1. Nb3Ni2Cu4 (P-62m): ML-r²SCAN Debye temperature 396 K
2. TaRu₃(AsO₄)₆ (P1): ML-r²SCAN net moment 0.013 μB/atom
3. CuAs₃Na₉ (P2₁2₁2₁): ML-r²SCAN distance to the next valence band of its spin 0.007 eV
4. Sr₃In₄Cu₄ (Immm): ML-r²SCAN Debye temperature 214 K